{"compound": "Mn-Nb-Ni-Rh compound Mn21Nb8Ni4Rh", "space_group": "P4/mmm, tetragonal", "method": "ML-DFT-r2SCAN", "elastic stiffness C11 [GPa]": 228}
{"compound": "Pt2In", "space_group": "I4/mmm", "method": "ML-DFT-r2SCAN", "elastic stiffness C11 [GPa]": 261}
{"compound": "Ca-Pt-Ta compound Ca3Pt3Ta8", "space_group": "C2/m, monoclinic", "method": "ML-DFT-r2SCAN", "elastic stiffness C11 [GPa]": 196}
{"compound": "niobium arsenide (NbAs)", "space_group": "Cmcm, orthorhombic", "method": "ML-DFT-r2SCAN", "elastic stiffness C11 [GPa]": 246}
{"compound": "Y6SiIr3O18", "space_group": "R-3", "method": "ML-DFT-r2SCAN", "elastic stiffness C11 [GPa]": 279}
{"compound": "K-Mg-In compound K3Mg2In7", "space_group": "R-3m, rhombohedral", "method": "ML-DFT-r2SCAN", "elastic stiffness C11 [GPa]": 47}
{"compound": "Mg3Ru2", "space_group": "P4/mbm", "method": "ML-DFT-r2SCAN", "elastic stiffness C11 [GPa]": 173}
{"compound": "FeLa6O12 (iron lanthanum oxide)", "space_group": "R-3, rhombohedral", "method": "ML-r²SCAN+U", "elastic stiffness C11 [GPa]": 189}
{"compound": "Mg-Hf-Co compound MgHf4Co5", "space_group": "P4/mmm, tetragonal", "method": "ML-DFT-r2SCAN", "elastic stiffness C11 [GPa]": 236}
{"compound": "CaNi3As2", "space_group": "C2/m", "method": "ML-DFT-r2SCAN", "elastic stiffness C11 [GPa]": 181}
{"compound": "Cu3Mn3Se8 (copper manganese selenide)", "space_group": "R-3m, rhombohedral", "method": "ML-r²SCAN+rVV10", "elastic stiffness C11 [GPa]": 108}
{"compound": "Li3Ge (lithium germanide)", "space_group": "P6_3/mmc, hexagonal", "method": "ML-DFT-r2SCAN", "elastic stiffness C11 [GPa]": 80}